A fitted model's guesses for known or invented materials (not simulated directly)

amorphous Mo50Al50 oxynitride with 29% N by ML-r2SCAN with HSE06's shift (remark: a learned potential made the glass; this method failed a lab check) -> estimated Tauc gap 3.35 eV